Approximate values from a learned model (not simulated directly).

crystal	symmetry	case	method	E$_{surf}$ [J/m²]
ZnGa2SnP4	I-42m	(110) surface	ML-r2SCAN meta-GGA	0.88
Ga2 Hg1 Te4	No. 82	(100)-oriented surface	ML-r2SCAN meta-GGA	0.34
Zn3InCu11	Pm-3m	(100) surface	ML-r2SCAN meta-GGA	1.42
LiRh6In5	C2/m	(10-1) surface	ML-r2SCAN+rVV10	1.83
Ac1 Hg1 Pd4	No. 216	(211)-oriented surface	ML-r2SCAN meta-GGA	1.23
La3 Pd4 Sb4	No. 71	(001)-oriented surface	ML-r2SCAN meta-GGA	0.90
As1 Ca1 Cl6 Tl1	No. 149	(11-1)-oriented surface	ML-r2SCAN+rVV10	0.20
Ga2 P2 S3 Te1 Ti2	No. 70	(013)-oriented surface	ML-r2SCAN meta-GGA	0.33
Nd(HCO2)(NO4)·H2O	P41	(102) surface	ML-r2SCAN+rVV10	0.54
Cd6 Ge7 Mg1 Te14	No. 146	(3-1-24)-oriented surface	ML-r2SCAN+rVV10	0.39
Cu1 Sb3 Sc3 Ti2	No. 193	(10-11)-oriented surface	ML-r2SCAN+rVV10	1.45
Au1 Ni1 Sc4 Ta4	No. 69	(001)-oriented surface	ML-DFT (PBEsol)	1.47
Br2 H2 O2 Pb1 Sr1	No. 8	(11-1)-oriented surface	ML-r2SCAN meta-GGA	0.28
Bi2 Ca3	No. 127	(301)-oriented surface	ML-r2SCAN meta-GGA	0.61
Co4Si3O12	C2/m	(001) surface	ML-r2SCAN meta-GGA	1.04
C1 Ir1 La1 N1	No. 129	(001)-oriented surface	ML-r2SCAN meta-GGA	1.08